| Formula | Space group | Method | Result |
|---|---|---|---|
| NbIr3Cu2 | P4/mmm, tetragonal | ML-DFT (r2SCAN) | Young's modulus E 275 GPa |
| MgPt5Ge | P4/mmm | ML-DFT (r2SCAN) | unscreened plasma energy of the conduction electrons 5.34 eV |